Within ML-DFT (r2SCAN), the (001) surface of In5TiMg4 (space group P4/mmm) is found to have a workfunction of 3.96 eV. ordered Ga0.5In0.5BeSe2 (space group I-42m) was studied in ML-hybrid DFT (HSE06), where its formation energy from the elements equals -0.67 eV atom⁻¹. The (102) surface of Pd2YCaSi4 (space group Amm2) was studied in ML-DFT (r2SCAN), where its workfunction equals 3.95 eV. Within ML-DFT (r2SCAN), Ca24Mg7PtO32 (space group P42/mbc) is found to have a bulk modulus of 123 GPa. Within ML-r²SCAN+rVV10 with HSE06 band edges, CdTe(111)B grown on NaMgAs(101) is found to have a valence band lineup (film measured from the substrate) of -0.37 eV. Ni3Pa3Rb2KS9 (space group Cmcm) was studied in ML-hybrid DFT (HSE06), where its formation energy from the elements equals -1.53 eV atom⁻¹. Within ML-r²SCAN, averaged at 300 K, over all directions, Au4Bi2O5 (space group Pnna) is found to have an average hole effective mass of 1.41 m_e. Within ML-DFT (r2SCAN), the a-SiO2/a-HfO2 heterostructure with a ternary oxide interlayer of 75 cation% Al and 25 cation% Cs (remark: a learned potential made the glass; this method failed a lab check; the HfO2 is largely crystalline) is found to have a threshold voltage shift ΔVth of -0.529 V. Within ML-DFT (r2SCAN), YPt3 on 6H-SiC(0001) is found to have an interfacial energy per unit area (γ_int) of 1.03 J m-2. Within ML-r²SCAN+rVV10 with HSE06 band edges, 1L-PtS2 on a Sn(101) electrode (remark: this method failed a lab check) is found to have a barrier height ΦBn of 0.78 eV. Within an ML model of a dielectric-dependent hybrid+SOC, the NaTaO3/BaTixGe1−xO3 (x = 0.5) heterojunction grown on SrTiO3(001) (remark: this method failed a lab check) is found to have a conduction band lineup (second layer measured from the first layer) of 0.44 eV. Within ML-DFT (r2SCAN), the (021) surface of ordered K0.75Li0.25Ba0.25Sr0.75As (space group Pm) is found to have an ionization energy of 2.38 eV.